Calculated results with some random noise added

α-quartz silica, interstitial Mg diffusion, q=+2
functional: approximate DFT-r2SCAN
[0 0 1] migration barrier: 0.25 eV

wurtzite GaN (P63mc), Cd on Ga's site next to In on Ga's site
functional: approximate DFT-HSE06
pair binding energy (energy released on pairing) for E<sub>F</sub> = E<sub>v</sub> + E<sub>g</sub>/2: 0.06 eV

aluminum nitride (AlN), Si dopant on an Al site next to a Zr dopant on an Al site (SiAl–ZrAl)
functional: approximate DFT-HSE06
remark: the host may rearrange around Si_Al–Zr_Al(-2)
pair binding energy (energy released on pairing) for Si<sub>Al</sub>′ + Zr<sub>Al</sub>′ -> (Si<sub>Al</sub>–Zr<sub>Al</sub>)′′: 2 eV

baddeleyite-type hafnium oxide, La dopant on a Hf site next to a Nb dopant on a Hf site (LaHf–NbHf)
functional: approximate DFT-HSE06
remark: the host may rearrange around La_Hf(+1)
pair binding energy (energy released on pairing) for La<sub>Hf</sub><sup>•</sup> + Nb<sub>Hf</sub><sup>•</sup> -> (La<sub>Hf</sub>–Nb<sub>Hf</sub>)<sup>••</sup>: 0.24 eV

HfSiO4 (I41/amd), O vacancy
functional: approximate DFT-HSE06
charge-state transition level (0/2+) referenced to the VBM: 3.69 eV

α-alumina (R-3c), Mg dopant on an Al site next to a Ti dopant on an Al site (MgAl–TiAl)
functional: approximate DFT-HSE06
pair binding energy (energy released on pairing) for Mg<sub>Al</sub>′ + Ti<sub>Al</sub><sup>•</sup> -> (Mg<sub>Al</sub>–Ti<sub>Al</sub>)<sup>×</sup>: 0.79 eV

cubic diamond (carbon), substitutional As dopant next to a substitutional Sn dopant (AsC–SnC)
functional: approximate DFT-HSE06
remark: As_C–Sn_C(+1) may not be converged; As_C–Sn_C(0) may not be converged
charge-state transition level (0/+) referenced to the VBM: 4.28 eV

c-boron arsenide, Si dopant on a B site next to a Si dopant on a B site (SiB–SiB)
functional: approximate DFT-HSE06
pair binding energy (energy released on pairing) for Si<sub>B</sub><sup>•</sup> + Si<sub>B</sub><sup>•</sup> + e⁻ -> (Si<sub>B</sub>–Si<sub>B</sub>)<sup>•</sup>: -0.45 eV